Machine-learning estimates, not calculations

With surrogate HSE06, we obtain for Se on As's site next to interstitial N in zinc-blende GaAs (space group F-43m) a complex binding energy (positive means attraction) for Fermi level in the middle of the gap of 0.66 eV.